Estimates for ideal, clean interfaces

Pnma Ni3B(010) on Pnma PdSi(111) was studied in ML-estimated r2SCAN+rVV10, where its work of separation equals 4.67 J/m².
VRh3(111) covered by Ta(100) was studied in ML-estimated r2SCAN+rVV10, where its work of separation equals 5 J/m².